Estimates from a network trained on simulations for materials that may not exist (not simulated directly):

- monoclinic Rb₂MgAs₂S₆ (space group C2/m): ML-r2SCAN with spin–orbit coupling valence spin splitting 0.00 meV
- cubic SnNi₄Pt (space group F4̄3m): ML-DFT-r2SCAN colour CIELAB (L*) 82.6
- monoclinic C₁₂H₁₃N₅O₅ (space group P2₁): ML-r2SCAN+rVV10 electron density of states mass 9.3 m_e
- ScVB3Te3S3 (space group Pnma): ML-r2SCAN shifted to the HSE06 gap birefringence at long wavelengths 0.31
- Ca6HfS8 (space group Fm-3m): ML-DFT-r2SCAN bulk over shear modulus 1.43
- tetragonal YZnZr₄Al₂ (space group P4/mmm): ML-DFT-r2SCAN interband ε2 (1.5 eV) 28.0
- tetragonal Mn₂AsO₆ (space group P4₂/mnm): ML-DFT-r2SCAN resistivity times mean free path along best axis 46.7 ×10⁻¹⁶ Ω m²
- monoclinic Cu₂MnGeTe₂S₂ (space group C2): ML-DFT-r2SCAN Debye temperature of the mean phonon frequency 311 K
- cubic AlPtTe (space group P2₁3): ML-DFT-PBEsol states at Fermi level 0.469 per eV per atom
- Nd3In3Ni2Ge4 (space group P31m): ML-DFT-r2SCAN mean interband ε2 from 800 to 2500 nm 28.2
- B2TeS2 (space group Cc), at 300 K: ML-r2SCAN+rVV10 frequency below which heat is carried (90%) 148 cm-1
- Sc(PO4)F (space group C2/c): ML-r2SCAN+U shifted to the HSE06 gap onset of direct absorption at 10 per μm 3.37 eV
- tetragonal Y₄AgZn (space group P4/mmm): ML-DFT-r2SCAN states at Fermi level 0.74 per eV per atom
- Ca3Hf2PuN6 (space group C2/m): ML-DFT-r2SCAN distance to the next valence band of its spin 0.027 eV
- orthorhombic TiSi₃ (space group Cmcm): ML-DFT-r2SCAN states at the Fermi level 0.267 per eV per atom
- orthorhombic NiZnSn₃ (space group Pbam): ML-DFT-r2SCAN permittivity at 633 nm (ε1) -14.0